Estimates, from a fitted model

ML-estimated band-gap energy [eV]
VTl0.6Cu2.4S4 = 1.30
CaLaTeO = 1.96
La0.4Ga3.6SnSe7 = 2.28
Eu(SbO2)2 = 1.93
Ga1.65Cu0.04S2.96 = 2.72
TePt3O6 = 1.37
CsZnP = 1.61
LiMgPS4 = 3.48
Ca0.49Zn0.51O = 4.38
KBi(SO3)2 = 3.62
Bi3Se2IO11 = 3.44
Tl2Pb2S7 = 1.39
CaZrO0.53S2.47 = 2.42
Yb8Y2S15 = 1.85
Be0.52Zn0.48Se = 3.74
LuS0.1N0.9 = 2.00
Lu(TlSe2)3 = 0.97
Mn0.3Zn0.7SiN2 = 3.94
RbNb3(SeO6)2 = 3.46
Cs3AlC3Cl3F15 = 8.15
Gd2Te3Se12 = 1.00
As2Ca2Zn = 1.49
Cs3Ta3(BO6)2 = 4.10
diiron trisulfide = 0.82